Values estimated by a neural network for materials that may not exist (not first-principles results).

Cd(0001) on Sr-ended SrHfO3(010) (orthorhombic perovskite structure) by ML-r2SCAN+rVV10 (remark: this method failed a lab check) → work of separation (WoS) 0.7 J/m²
Ag2 Au1 Cs1 Te2 (311) surface (C2/m) by ML-r2SCAN+rVV10 → γ_surf 0.3 J/m²
C2 Pb1 Ta1 Zr2 (P63/mmc) by ML-r2SCAN → orientation-averaged linear expansion coefficient α(300 K) 7 ×10⁻⁶ K⁻¹
Ag4 Al8 La3 Pt3 Rh6 (Amm2) by ML-r2SCAN → Drude plasma frequency 3.2 eV